Neither calculated nor measured, every value below is a machine-learned model's estimate of what the named method would find. Some random noise has been added.

For reference, the surrogate HSE06 pairwise binding energy for the first-neighbour pair formed by interstitial Cl and N at an interstitial site in InP (F-43m) (remark: all defects neutral) is about 1.75 eV.
System: the nearest-neighbour configuration of an added Cr atom on top of the layer and substitutional In on the Mo site in monolayer MoSe2; functional: surrogate HSE06; defect-pair binding energy (all species neutral, positive for attraction): about 2.6 eV.
Our surrogate HSE06 estimate of the pairing energy (isolated neutral defects minus neutral pair, positive if bound) for H at an interstitial site and the Ag interstitial side by side in wurtzite GaN is 1.6 eV.
With surrogate HSE06, the pairwise binding energy for a pair of adjacent defects in bulk 2H-MoS2 comprising interstitial Ni and an extra F atom between lattice sites (remark: all defects neutral) is about 1.3 eV.
Q: What is the surrogate HSE06 neutral binding energy (referenced to the two isolated neutral defects, positive if pairing is favoured) for Bi on the Se sublattice as a nearest neighbour of the Ru adatom in monolayer WSe2? A: 2.26 eV.
If surrogate HSE06 is used for the Co_i defect as a nearest neighbour of P on the O sublattice in monoclinic ZrO2 (remark: all defects neutral), the resulting pairwise binding energy is about 2.8 eV.
Question: For Cl substituting for O adjacent to the Se-on-O substitution in Sc2O3 (Ia-3), what is the neutral-pair binding energy (positive when the pair is more stable than its separate neutral parts) in surrogate HSE06? Answer: 0.2 eV.
Density functional theory with surrogate HSE06 puts the neutral complex binding energy for the first-neighbour pair formed by the Sc interstitial and the Pt interstitial in ZnTe at about 1.3 eV.
With the surrogate HSE06 functional, the neutral binding energy (referenced to the two isolated neutral defects, positive if pairing is favoured) for the nearest-neighbour pair of Br occupying one O site and a single B atom replacing Al in α-Al2O3 works out to 2.25 eV.
